lithium iron(III) oxide (space group R3̄m), at 300 K by ML-r2SCAN+U => isotopically pure lattice thermal conductivity 7.4 W/(m K)
O20 Sn1 Zr9 (space group C2/m), temperature: 300 by ML-r2SCAN meta-GGA => mean lattice thermal conductivity with one isotope of each element at 300 K by the Boltzmann equation in r2SCAN 6.5 W/(m K)
Ga1 In7 P8 (space group F4̄3m) by ML-r2SCAN+rVV10 => mean lattice thermal conductivity with one isotope of each element at 300 K by the Boltzmann equation in r2SCAN 44 W/(m K)
Ni3V2O8 (space group Cmce), at 300 K by ML-r2SCAN+U+rVV10 => isotopically pure lattice thermal conductivity 13.3 W/(m K)
calcium selenate (space group I4₁/amd), temperature: 300 by ML-r2SCAN meta-GGA => mean lattice thermal conductivity with one isotope of each element at 300 K by the Boltzmann equation in r2SCAN 5.6 W/(m K)
F6 Pd1 Rb2 (space group P4₂/mnm), at 300 K by ML-r2SCAN meta-GGA => isotopically pure lattice thermal conductivity 0.78 W/(m K)
Ga2 Ge2 O7 (space group P1̄), temperature: 300 by ML-r2SCAN meta-GGA => mean lattice thermal conductivity with one isotope of each element at 300 K by the Boltzmann equation in r2SCAN 10.9 W/(m K)
Al1 F6 Na1 Rb2 (space group Fm3̄m) by ML-r2SCAN meta-GGA => mean lattice thermal conductivity with one isotope of each element at 300 K by the Boltzmann equation in r2SCAN 2.74 W/(m K)
Ba1 Co4 La4 O16 Sr3 (space group P1̄), at 300 K by ML-r2SCAN+U => isotopically pure lattice thermal conductivity 2.17 W/(m K)
ruthenium disulfide (space group Pa3̄), at 300 K by ML-r2SCAN meta-GGA => isotopically pure lattice thermal conductivity 34 W/(m K)
Na2 O2 Zn1 (space group C2/c) by ML-r2SCAN meta-GGA => mean lattice thermal conductivity with one isotope of each element at 300 K by the Boltzmann equation in r2SCAN 3.7 W/(m K)
B3 Ca3 O9 Sc1 (space group R3̄), at 300 K by ML-r2SCAN meta-GGA => isotopically pure lattice thermal conductivity 1.93 W/(m K)
calcium tungstate (space group Cmcm), at 300 K by ML-r2SCAN meta-GGA => isotopically pure lattice thermal conductivity 5.3 W/(m K)
colquiriite-type LiCaGaF₆, at 300 K by ML-r2SCAN meta-GGA => isotopically pure lattice thermal conductivity 3.9 W/(m K)
Mo3 Se8 W1 (space group P6̄m2), temperature: 300 by ML-r2SCAN+rVV10 => mean lattice thermal conductivity with one isotope of each element at 300 K by the Boltzmann equation in r2SCAN 39 W/(m K)
Sb2 Te6 Tl3 Y1 (space group C2/m) by ML-r2SCAN+rVV10 => mean lattice thermal conductivity with one isotope of each element at 300 K by the Boltzmann equation in r2SCAN 0.66 W/(m K)
Br4 Cl2 Cs2 Hf1 (space group P2₁/c), at 300 K by ML-r2SCAN+rVV10 => isotopically pure lattice thermal conductivity 0.34 W/(m K)
Cd4 Fe6 O12 S1 (space group I4̄3m), at 300 K by ML-r2SCAN meta-GGA => isotopically pure lattice thermal conductivity 6.8 W/(m K)
Au1 Bi2 Ca1 Ga1 Se6 (space group Pmm2) by ML-r2SCAN meta-GGA => mean lattice thermal conductivity with one isotope of each element at 300 K by the Boltzmann equation in r2SCAN 0.61 W/(m K)
Cd2 S4 Sn1 (space group R3m), temperature: 300 by ML-r2SCAN meta-GGA => mean lattice thermal conductivity with one isotope of each element at 300 K by the Boltzmann equation in r2SCAN 2.51 W/(m K)
BaSn2O5 (space group P-6m2), at 300 K by ML-r2SCAN meta-GGA => isotopically pure lattice thermal conductivity 6.7 W/(m K)
Li4CaTe2Se (space group Amm2) by ML-r2SCAN+rVV10 => mean lattice thermal conductivity with one isotope of each element at 300 K by the Boltzmann equation in r2SCAN 3.3 W/(m K)
Ag1 Ge5 Rh1 S8 Se2 (space group P2₁/c), at 300 K by ML-r2SCAN meta-GGA => isotopically pure lattice thermal conductivity 1.65 W/(m K)
O2 S2 Sn1 Sr2 (space group C2/m), at 300 K by ML-r2SCAN meta-GGA => isotopically pure lattice thermal conductivity 3.8 W/(m K)